Estimates for ideal, clean interfaces

ML-r2SCAN+rVV10 gives P63/mmc Co(10-10) on F-43m SiGe(110) (remark: this method failed a lab check: work of separation) a work per unit area to separate the interface into two free surfaces of 3.02 J/m^2.
ML-r2SCAN+rVV10 predicts that I4/mmm TaNi2(110) on P4/mbm Hf3Si2(111) has a work per unit area to separate the interface into two free surfaces of 4.03 J/m^2.
ML-r2SCAN+rVV10 predicts that CoPt(001) on a SRO(100) substrate has a work per unit area to separate the interface into two free surfaces of 2.56 J/m^2.
ML-r2SCAN+rVV10 gives copper(110) on a copper indium oxide (01-12) substrate (remark: this method failed a lab check: work of separation) a work per unit area to separate the interface into two free surfaces of 1.51 J/m^2.
ML-r2SCAN+rVV10 predicts that rubidium hexachloroplatinate (111) on a bismuth phosphate (0001) substrate has a work per unit area to separate the interface into two free surfaces of 0.4 J/m^2.
ML-r2SCAN+rVV10 gives molybdenum mononitride (10-10) on a silicon diselenide (010) substrate (remark: this method failed a lab check: work of separation) a work per unit area to separate the interface into two free surfaces of 0.94 J/m^2.
ML-r2SCAN+rVV10 predicts that iron monoboride (210) on a Co2FeAl(100) substrate has a work per unit area to separate the interface into two free surfaces of 4.23 J/m^2.
ML-r2SCAN+rVV10 gives LaPt2(111) on an YPt2(111) substrate a work per unit area to separate the interface into two free surfaces of 3.81 J/m^2.
ML-r2SCAN+rVV10 gives LaMg2(111) on a magnesium fluoride (101) substrate (remark: this method failed a lab check: work of separation) a work per unit area to separate the interface into two free surfaces of 0.7 J/m^2.
ML-r2SCAN+rVV10 gives cubic copper(I) iodide (100) on a SnF3(100) substrate a work per unit area to separate the interface into two free surfaces of 0.39 J/m^2.
ML-r2SCAN+rVV10 gives osmium(0001) on a ruthenium(10-11) substrate a work per unit area to separate the interface into two free surfaces of 6.44 J/m^2.
ML-r2SCAN+rVV10 predicts that thallium indium diselenide (110) on a silver gallium sulfide (110) substrate has a work per unit area to separate the interface into two free surfaces of 0.94 J/m^2.
ML-r2SCAN+rVV10 gives Pnma Ru2Si(001) on P-6m2 LiPd(10-10) a work per unit area to separate the interface into two free surfaces of 3.68 J/m^2.
ML-r2SCAN+rVV10 gives Im-3m V(110) on Fm-3m Yb(110) a work per unit area to separate the interface into two free surfaces of 2.04 J/m^2.
ML-r2SCAN+rVV10 predicts that Zr2N2S(0001) on an Ag2BaS2(0001) substrate has a work per unit area to separate the interface into two free surfaces of 0.81 J/m^2.
ML-r2SCAN+rVV10 gives dicobalt silicide (100) on a sodium fluoride (100) substrate (remark: this method failed a lab check: work of separation) a work per unit area to separate the interface into two free surfaces of 0.93 J/m^2.
ML-r2SCAN+rVV10 gives Fm-3m Pb(111) on Fd-3m TiW(100) [bcc (100)] a work per unit area to separate the interface into two free surfaces of 2.49 J/m^2.
ML-r2SCAN+rVV10 predicts that ruthenium dioxide (110) on a thulium(0001) substrate has a work per unit area to separate the interface into two free surfaces of 6.02 J/m^2.
ML-r2SCAN+rVV10 gives InGaP2(100) [zincblende (110)] on a KLaTe2(11-20) substrate a work per unit area to separate the interface into two free surfaces of 0.6 J/m^2.
ML-r2SCAN+rVV10 predicts that strontium oxide (100) on a potassium auride oxide (100) substrate has a work per unit area to separate the interface into two free surfaces of 0.36 J/m^2.
ML-r2SCAN+rVV10 gives Fd-3m Ge(110) on F-43m CdS(100) a work per unit area to separate the interface into two free surfaces of 1.42 J/m^2.
ML-r2SCAN+rVV10 gives Zr3Te(100) on a strontium pyrotantalate (010) substrate (remark: this method failed a lab check: work of separation) a work per unit area to separate the interface into two free surfaces of 1.48 J/m^2.
ML-r2SCAN+rVV10 predicts that ZrRu(110) on a magnesium silicide (110) substrate (remark: this method failed a lab check: work of separation) has a work per unit area to separate the interface into two free surfaces of 2.98 J/m^2.
ML-r2SCAN+rVV10 predicts that tetragonal yttrium disilicide (101) on a ThGe(100) substrate has a work per unit area to separate the interface into two free surfaces of 1.53 J/m^2.